Estimates from a network trained on simulations for possibly hypothetical materials (not first-principles results)

According to ML-r²SCAN+rVV10 with HSE06 band edges, rhombohedral InSe(0001) on a Si(111) substrate, coincidence cell 3 has a VBO (InSe − Si) of 0.17 eV.